crystal & method & remark & estimated optical gap E$_{opt}$ from Tauc extrapolation [eV] \\
\hline
a-Al$_{31.8}$Hf$_{11.2}$O$_{30.8}$N$_{26.2}$ & ML-r2SCAN with HSE06's shift & a learned potential made the glass; this method failed a lab check & 4.03 \\
amorphous Si48Nb23W22Hf7 oxide & ML-r2SCAN with HSE06's shift & a learned potential made the glass; this method failed a lab check & 4.34 \\
amorphous Cu39Ta34Hf27 oxide & ML-r2SCAN with HSE06's shift & a learned potential made the glass; this method failed a lab check & 4.28 \\
a-B-Mg-Zr-O (cation ratio B:Mg:Zr = 72:16:12) & ML-r2SCAN with HSE06's shift & a learned potential made the glass; this method failed a lab check & 6.01 \\
a-Si$_{31.9}$B$_7$O$_{34.8}$N$_{26.3}$ & ML-r2SCAN with HSE06's shift & a learned potential made the glass; this method failed a lab check & 5.19 \\
a-Mg-Hf-Zr-O (cation ratio Mg:Hf:Zr = 39:35:26) & ML-r2SCAN with HSE06's shift & a learned potential made the glass; this method failed a lab check & 5.43 \\
amorphous germanium-silicon-tellurium (23 at.% Ge, 10 at.% Si and 67 at.% Te) & ML-r2SCAN with HSE06's shift & a learned potential made the glass; this method failed a lab check & 0.64 \\
amorphous niobium-arsenic-tellurium-selenium (24 at.% Nb, 22 at.% As, 15 at.% Te and 39 at.% Se) & ML-r2SCAN with HSE06's shift & a learned potential made the glass; this method failed a lab check & 1.36 \\
amorphous B52Ti24Ta24 oxide & ML-r2SCAN with HSE06's shift & a learned potential made the glass; this method failed a lab check & 4.49 \\
a-Al$_{23.3}$Si$_{15.5}$O$_{51.4}$N$_{9.8}$ & ML-r2SCAN with HSE06's shift & a learned potential made the glass; this method failed a lab check & 5.60 \\
a-Si$_{38.9}$Zr$_{2.5}$O$_{10.6}$N$_{48.1}$ & ML-r2SCAN with HSE06's shift & a learned potential made the glass; this method failed a lab check & 3.73 \\
a-Sn-Hf-Si-In-O (cation ratio Sn:Hf:Si:In = 56:17:15:12) & ML-r2SCAN with HSE06's shift & a learned potential made the glass; this method failed a lab check & 3.07 \\